# Machine-learning estimates for known or invented materials (not simulated directly)

According to ML-r²SCAN, the point defect V_{O}[0] in orthorhombic Na4Hf5O12 (Cmmm) (O-rich) has a formation energy of 6.51 eV. According to ML-r²SCAN, the point defect V_{Mg}[0] in orthorhombic MgFeSb (Cmme) (Mg-rich) has a formation energy of 0.87 eV. At the ML-r²SCAN level, the point defect V_{F}[0] in monoclinic NaZnZr2F11 (C2/m) (F-rich) shows a formation energy of 5.98 eV. According to ML-r²SCAN, the point defect V_{N}[0] in triclinic ErTi7In3N11 (P-1) (N-rich) has a formation energy of 1.84 eV.